Machine-learning estimates, not calculations

Formula & Theory & Work of interfacial separation [J/m^2] \\
\hline
P4/nmm PaAs2(001) on Fm-3m YSe(100) & ML-r²SCAN+rVV10 & 1.6 \\